Estimates from a network trained on simulations for materials that may not exist (not simulated directly).

AlN(0001) with a PdSn3 overlayer by ML-r2SCAN with HSE06 band edges (remark: this method failed a lab check) -> n-type barrier height 2.4 eV
Sc3Ni20Ge6 (space group Fm-3m), single Ni ↔ Sc site swap, charge: 0 by ML-r2SCAN meta-GGA -> total energy change on exchanging the positions of two nearby atoms 1.4 eV
cubic NaF(100) on a cubic SrSe(100) substrate by ML-r2SCAN+rVV10 with HSE06 band edges -> VBO (NaF − SrSe) -4.7 eV
Nd3Nb4InBi2C3(10-10) (space group P-3m1) by ML-r2SCAN meta-GGA -> E_vac − E_F 3.4 eV
cubic CuAu3(100)/hexagonal MgTe(10-10) contact by ML-r2SCAN+rVV10 with HSE06 band edges (remark: this method failed a lab check) -> n-type barrier height 1.7 eV
a-Al0.5Si0.27B0.23O1.635 by ML-r2SCAN+rVV10 (remark: a learned potential made the glass) -> formation energy -3.0 eV/atom
amorphous SiO2/HfO2 gate stack with 75% Sr–25% Pa oxide dipole layer by ML-r2SCAN meta-GGA (remark: a learned potential made the glass; this method failed a lab check; the HfO2 is largely crystalline) -> shift in threshold voltage -0.86 V
HgBeS2(11-20) (space group R3m), from the bulk band edges by ML-r2SCAN+rVV10 -> valence band maximum below the vacuum level 5.8 eV